Properties predicted by machine learning for materials that may not exist.

[ML-r2SCAN] Mo₂C in I4₁/amd, No. 141, neutral molybdenum vacancy (V_Mo), Mo-rich regime: unrelaxed formation energy = 2.39 eV
[ML-r2SCAN+rVV10] Y₄GaGeTe₂ in P2/m, No. 10: elastic constant (C33) = 93 GPa
[ML-r2SCAN+rVV10] Ba12Zn3BiSbAu6 in R3m: least unscreened plasma energy over polarisations = 1.06 eV
[ML-r2SCAN] InGeOBr in Pmc2₁, No. 26: highest phonon frequency = 649 cm-1